Read every value below as a machine-learned estimate of what the stated method would give, not as a calculation or measurement. Some random noise has been added.

With the estimated HSE06 functional, the pair binding energy for neutral defects (positive if bound) for the Pdᵢ-Oᵢ associate in aluminium nitride works out to 3.94 eV.
According to estimated HSE06, the pair binding energy (neutral defects, positive = bound) for the O(S)-S(i) associate in cubic zinc sulfide equals 1.8 eV.
Estimated HSE06 puts the complex binding energy (neutral pair from neutral constituents, positive = bound) for the palladium-palladium pair (Pd(i)–Pd(i)) in 2H-tungsten diselenide at 1.1 eV.
For Ba on Hf's site next to Se on O's site in HfSiO4 (I41/amd), estimated HSE06 gives the binding energy (positive if they attract) (between neutral defects) as about 1.4 eV.
[estimated HSE06] The Eb (> 0 is attractive) for neutral defects for the S-Zr pair (S_O–Zrᵢ) in quartz (SiO₂) (P3₂21) is 0.4 eV.
Evaluating the binding energy of the complex (neutral defects, > 0 is attractive) for the $\mathrm{V_{Al}}$-$\mathrm{Sn_{Al}}$ associate in rhombohedral LaAlO$_3$ (R$\bar{3}$c, #167) with estimated HSE06 gives about 4.4 eV.
In the estimated HSE06 description of a defect pair of interstitial B and Mg at the Ga position in zinc blende GaP, the E_bind (neutral defects, > 0 is attractive) is 2.3 eV.
Next is interstitial H next to interstitial Hf in wurtzite BeO (P63mc), where estimated HSE06 puts the E_bind (neutral pair from neutral constituents, positive means attraction) at 1.9 eV.
The complex binding energy (neutral pair from neutral constituents, > 0 is attractive) for Sc on Hf's site next to Sr on Si's site in HfSiO4 (I41/amd), according to estimated HSE06, is about 1.4 eV.
The predicted complex binding energy (energy released on pairing) for neutral pair from neutral constituents for an oxygen vacancy defect complexed with interstitial titanium in sinoite (Si2N2O), using estimated HSE06, is 2.6 eV.
Q: What is the estimated HSE06 complex binding energy (> 0 is attractive) for neutral defects for F on O's site next to interstitial F in anatase TiO2 (I41/amd)? A: about 2.7 eV.
What does estimated HSE06 give for the binding energy (positive if they attract) (between neutral defects) of the complex formed by a Fe substitutional on Cd and a vacancy on the Cd sublattice in cubic CdTe? about 1.2 eV.
The complex binding energy (neutral pair from neutral constituents, positive if bound) obtained with estimated HSE06 for a lithium interstitial defect paired with a tantalum interstitial defect (Li_i–Ta_i) in wurtzite GaN is about 0.3 eV.
For a vacancy–B defect pair (v<sub>As</sub>–B<sub>i</sub>) in CuAu-I ordered InGaAs<sub>2</sub> (P-4m2, an ordered alloy), the binding energy of the complex (positive means attraction) for neutral defects expected from estimated HSE06 is about 2.9 eV.
Note that the estimated HSE06 pair binding energy for neutral pair from neutral constituents (positive means attraction) for F at the O position next to Si at the O position in α-tin monoxide is 0.8 eV.
Here the pair binding energy for neutral pair from neutral constituents (energy released on pairing) for interstitial Cl next to interstitial Fe in tetragonal SrTiO3 (I4/mcm) is given by estimated HSE06 as about 3.0 eV.
The value we adopt for the estimated HSE06 association energy (neutral pair from neutral constituents, positive if bound) of a defect pair of Na in an interstitial position and Mo replacing Ge in quartz-type germania is 3.65 eV.
Q: What is the estimated HSE06 binding energy (positive if they attract) (between neutral defects) for a titanium–beryllium defect pair (Ti_Zn–Be_Zn) in cubic ZnS? A: about 1.0 eV.
